ML-r²SCAN gives AuRu2Sc6 in Immm an imaginary part of the interband dielectric function at 2 eV of 22.1.

ML-r²SCAN predicts that Si2Sn2Zr5 in Cmce has an imaginary part of the interband dielectric function at 2 eV of 17.0.

ML-r²SCAN gives Sc5IrPt2 in Pbam an imaginary part of the interband dielectric function at 2 eV of 16.3.

ML-r²SCAN gives CuAg4 in C2/m an imaginary part of the interband dielectric function at 2 eV of 0.78.

ML-r²SCAN predicts that Al3In2RhSc3 in P-62m has an imaginary part of the interband dielectric function at 2 eV of 18.0.

ML-r²SCAN gives BaCa3Cu in Pm-3m an imaginary part of the interband dielectric function at 2 eV of 8.2.

ML-r²SCAN gives As4Nb3Pt18RuSc2 in P4/mmm an imaginary part of the interband dielectric function at 2 eV of 31.9.

ML-r²SCAN predicts that CoIn16La2Pd7 in C2/m has an imaginary part of the interband dielectric function at 2 eV of 23.1.

ML-r²SCAN gives BIr2Mo2Zr2 in Pmmm an imaginary part of the interband dielectric function at 2 eV of 29.4.

ML-r²SCAN predicts that Ge4Ir3MgSr2 in P-4m2 has an imaginary part of the interband dielectric function at 2 eV of 9.5.

ML-r²SCAN predicts that Mg8P7SeTa16 in R3 has an imaginary part of the interband dielectric function at 2 eV of 21.4.

ML-r²SCAN predicts that Ge4La2MgPt3 in P-4m2 has an imaginary part of the interband dielectric function at 2 eV of 13.5.

ML-r²SCAN gives Al8Co36Fe6Si3W18 in R3m an imaginary part of the interband dielectric function at 2 eV of 27.9.

ML-r²SCAN predicts that CuGe2Pt7 in I4/mmm has an imaginary part of the interband dielectric function at 2 eV of 21.2.

ML-r²SCAN predicts that Co2DySi3 in C2/m has an imaginary part of the interband dielectric function at 2 eV of 16.2.

ML-r²SCAN gives Mg8Si8Ti7Zr in Pm an imaginary part of the interband dielectric function at 2 eV of 20.9.

ML-r²SCAN predicts that Ag2GaPdZn3 in C2221 has an imaginary part of the interband dielectric function at 2 eV of 19.1.

ML-r²SCAN predicts that Sc8NSe3Sn3 in R-3m has an imaginary part of the interband dielectric function at 2 eV of 13.8.

ML-r²SCAN predicts that Ag4AlIn2 in C2/m has an imaginary part of the interband dielectric function at 2 eV of 19.5.

ML-r²SCAN gives Au5Cu4Zn in P4/mmm an imaginary part of the interband dielectric function at 2 eV of 3.74.

ML-r²SCAN predicts that HfPt2 in Immm has an imaginary part of the interband dielectric function at 2 eV of 14.4.

ML-r²SCAN predicts that CuFe5Ga2Ta5Ti in R3 has an imaginary part of the interband dielectric function at 2 eV of 26.1.

ML-r2SCAN+rVV10 predicts that Ag2HgSnTe4 in I-42m has an imaginary part of the interband dielectric function at 2 eV of 5.88.

ML-r²SCAN gives Au4CaZn in I4mm an imaginary part of the interband dielectric function at 2 eV of 13.4.

ML-r²SCAN predicts that AlHo2Zn24 in Amm2 has an imaginary part of the interband dielectric function at 2 eV of 38.3.

ML-r²SCAN gives ordered Mg0.5Zn2.5Ir in Pmm2 an imaginary part of the interband dielectric function at 2 eV of 16.0.

ML-r²SCAN gives Al15GeIr12Zn2 in P63mc an imaginary part of the interband dielectric function at 2 eV of 16.6.

ML-r²SCAN predicts that In2Zn in I4/mmm has an imaginary part of the interband dielectric function at 2 eV of 14.3.

ML-r²SCAN predicts that LaMg4Rh in Pmma has an imaginary part of the interband dielectric function at 2 eV of 14.2.

ML-r²SCAN gives BaGaIr2Mg in I-4m2 an imaginary part of the interband dielectric function at 2 eV of 22.0.

ML-r²SCAN gives Ge2MgSi in Fm-3m an imaginary part of the interband dielectric function at 2 eV of 23.0.

ML-r²SCAN gives Cu2Ga3RhSc3 in P-62m an imaginary part of the interband dielectric function at 2 eV of 18.4.